Learned estimates of DFT results for possibly hypothetical materials (not simulated directly):

crystal & symmetry & functional & result \\
\hline
Li2Pt3P & P4332, #212 & ML-DFT-r2SCAN & estimated bandgap 0.00 eV \\
P-42m AgIn5Se8(001) on Pnnm FeP2(010) & - & ML-r²SCAN+rVV10 with HSE06 band edges & valence band lineup (AgIn5Se8 measured from FeP2) 0.34 eV \\